Rough figures, taken from calculations and perturbed at random

Compound	Symmetry	Case	Method	Remark	Depth of the -4/-5 level below the CBM [eV]
HfZrO4	Pc	nearest-neighbor pair of a missing Hf atom and a W atom occupying a Hf site, an ordered alloy	approximate HSE06	W_Hf–v_Hf(-4) may not be converged; W_Hf–v_Hf(-5) may not be converged; W_Hf–v_Hf can rearrange into a lower defect; a level of W_Hf–v_Hf may be missing	-0.19